crystal & symmetry & method & static dielectric constant \\
\hline
CaSi3GeO9 & No. 88 & ML-r2SCAN meta-GGA & 7.9 \\